Surrogate-model predictions

Ir (001)/BeAl2O4 (101) interface | surrogate r²SCAN+rVV10 (remark: this method failed a lab check: a work of adhesion's change between two substrates) | ideal work of separation 1.6 J/m2
P6222 NbGe2(0001) on I222 Ag2BaSnSe4(010) | surrogate r²SCAN+rVV10 (remark: this method failed a lab check: work of separation) | ideal work of separation 1.1 J/m2
TiTc (100)/CdZnTe2 (112) [zincblende (110)] junction | surrogate r²SCAN+rVV10 (remark: this method failed a lab check: work of separation) | ideal work of separation 2.2 J/m2
ZrS3 (001)/MgF2 (110) junction | surrogate r²SCAN+rVV10 | ideal work of separation 0.2 J/m2
I4/mcm TiSb2(112) on P63/mmc Ta3AlC2(0001) | surrogate r²SCAN+rVV10 | ideal work of separation 3.5 J/m2
B6O (0001)/La2Pd2O5 (110) junction | surrogate r²SCAN+rVV10 | ideal work of separation 2.7 J/m2
FeNi3 (100)/ferroelectric orthorhombic HfO2 (100) junction | surrogate r²SCAN+rVV10 (remark: this method failed a lab check: work of separation) | ideal work of separation 2.3 J/m2
Nb3Se4 (10-10)/LiPd (10-10) junction | surrogate r²SCAN+rVV10 | ideal work of separation 1.7 J/m2
Au (100)/MoB (001) junction | surrogate r²SCAN+rVV10 | ideal work of separation 2.8 J/m2
I41/amd YSi2(103) on P63/mmc Ru(0001) | surrogate r²SCAN+rVV10 | ideal work of separation 3.7 J/m2
YAg (111)/PtSn2 (110) junction | surrogate r²SCAN+rVV10 | ideal work of separation 2.2 J/m2
YB6 (111)/YCu5 (0001) junction | surrogate r²SCAN+rVV10 | ideal work of separation 2.7 J/m2
InP (100)/CaCl2 (010) junction | surrogate r²SCAN+rVV10 | ideal work of separation 0.4 J/m2
LiGa (110)/CuAlTe2 (110) junction | surrogate r²SCAN+rVV10 (remark: this method failed a lab check: work of separation) | ideal work of separation 1.2 J/m2
Fm-3m Ir2P(100) on I4/mmm Sr2ZnN2(001) | surrogate r²SCAN+rVV10 (remark: this method failed a lab check: work of separation) | ideal work of separation 2.9 J/m2
Nb (111)/Si (110) junction | surrogate r²SCAN+rVV10 (remark: this method failed a lab check: work of separation) | ideal work of separation 4.4 J/m2